Rough figures, taken from calculations and perturbed at random

We ran approximate HSE06 on a N interstitial defect complexed with a S atom occupying an O lattice site in baddeleyite-type HfO2 (remark: S_O–N_i(+1) can rearrange into a lower defect; S_O–N_i(-1) can rearrange into a lower defect; S_O–N_i can rearrange into a lower defect; a level of S_O–N_i may be missing) and found that its transition level above valence band (+1/-1) is 3.43 eV.
We ran approximate HSE06 on Si on Hf's site next to Ta on Hf's site in HfZrO4 (space group Pc) (an ordered alloy) (remark: some electrons of Si_Hf–Ta_Hf(-2) may be the host's own) and found that its transition level above valence band (-1/-2) is 5.07 eV.